Estimated by a model fitted to DFT

2H-MoS2, Br substituting for S adjacent to Al substituting for Mo (Br_S–Al_Mo)
functional: ML-HSE
E_b for E_F at midgap (positive if bound): 1.27 eV

monoclinic Ga2O3, O self-interstitial adjacent to W substituting for Ga (O_i–W_Ga)
functional: ML-estimated HSE
remark: shallow levels aren't counted
E(0/−) - E_VBM: 3.37 eV

O2Ti [I41/amd], migration of the Re interstitial, anatase, triply positive
functional: ML-estimated r²SCAN
migration barrier: 1.75 eV

wurtzite GaN, Y substituting for Ga adjacent to Cd substituting for Ga (Y_Ga–Cd_Ga)
functional: estimated HSE
remark: shallow levels aren't counted
E(0/−) - E_VBM: 0.5 eV

OZn [P63mc], diffusion of Zn-site Si via Zn vacancies, wurtzite, doubly negative
functional: ML-predicted r²SCAN
migration barrier: 1.73 eV

3C-CSi [F-43m], C vacancy defect adjacent to Te substituting for Si (Vac_C–Te_Si)
functional: estimated HSE
E_b for neutral pair from neutral constituents (positive if bound): 2.85 eV

beta-Si3N4 [P63/m], As on N's site next to C on Si's site
functional: estimated HSE
E_b for (As_N-C_Si)′′ formed from As_N^{×} + C_Si′′ (positive if bound): 2.6 eV

bixbyite In2O3 [Ia-3], As on In's site next to interstitial Co
functional: estimated HSE
E_b for (As_In-Co_i)^{•} formed from As_In^{×} + Co_i^{•} (positive if bound): 0.72 eV

2H-Se2W, N substituting for Se adjacent to Mn substituting for W (N_Se–Mn_W)
functional: ML-HSE
E_b for E_F at the CBM (positive if bound): -0.38 eV

tetragonal O3SrTi, Na substituting for Sr adjacent to Mo substituting for Sr (Na_Sr–Mo_Sr)
functional: ML-estimated HSE
remark: shallow levels aren't counted
E(+/0) - E_VBM: 2.52 eV

tungstenite (S2W) [P63/mmc], Cu at an interstitial site adjacent to Sc substituting for W (Cu_i–Sc_W)
functional: ML-predicted HSE
E_b for E_F at the VBM (positive if bound): 0.83 eV

ZB AsGa, Y substituting for Ga adjacent to Mg substituting for Ga (Y_Ga–Mg_Ga)
functional: ML-predicted HSE
E_b for E_F at the VBM (positive if bound): -0.01 eV

quartz (O2Si) [P3221], Li at an interstitial site adjacent to K at an interstitial site (Li_i–K_i)
functional: estimated HSE
E_b for E_F at midgap (positive if bound): -1.02 eV

sinoite (N2OSi2), N vacancy defect adjacent to Ag substituting for Si (Vac_N–Ag_Si)
functional: ML-estimated HSE
E_b for neutral pair from neutral constituents (positive if bound): 5.67 eV

GaSb-I, Sb vacancy defect adjacent to As substituting for Ga (Vac_Sb–As_Ga)
functional: ML-predicted HSE
remark: shallow levels aren't counted
E(0/−) - E_VBM: 0.47 eV

diamond (C), substitutional S adjacent to substitutional Ga (S_C–Ga_C)
functional: ML-HSE
remark: shallow levels aren't counted
E(+/0) - E_VBM: 3.92 eV

rutile O2Sn, Ge substituting for Sn adjacent to C substituting for Sn (Ge_Sn–C_Sn)
functional: ML-estimated HSE
remark: shallow levels aren't counted
E(+/0) - E_VBM: 0.87 eV

ordered Hf0.5Zr0.5O2 [Pc], migration of the Mn interstitial, ordered ferroelectric, triply positive
functional: ML-predicted r²SCAN
migration barrier: 2.18 eV

NZr [Fm-3m], diffusion of Zr-site Ag via Zr vacancies, rock-salt
functional: estimated r²SCAN
migration barrier: 3.35 eV

NTi [Fm-3m], diffusion of Ti-site C via Ti vacancies, rock-salt
functional: estimated r²SCAN
migration barrier: 3.2 eV

CuAu-I ordered In0.5Ga0.5As, F substituting for As adjacent to C substituting for As (F_As–C_As), an ordered alloy
functional: ML-predicted HSE
E_b for (C_As-F_As)^{•} formed from C_As′ + F_As^{••} (positive if bound): 0.65 eV

cubic O3Y2, Mn at an interstitial site adjacent to S substituting for O (Mn_i–S_O)
functional: ML-HSE
remark: shallow levels aren't counted
E(7+/6+) - E_VBM: 0.11 eV

alpha-Al2O3, Li substituting for Al adjacent to C substituting for O (Li_Al–C_O)
functional: ML-estimated HSE
E_b for (C_O-Li_Al)^{•••} formed from C_O^{••••} + Li_Al′ (positive if bound): 5.06 eV

SeZn [F-43m], migration of the Zr interstitial, zinc-blende, doubly positive
functional: ML-predicted HSE
migration barrier: 1.48 eV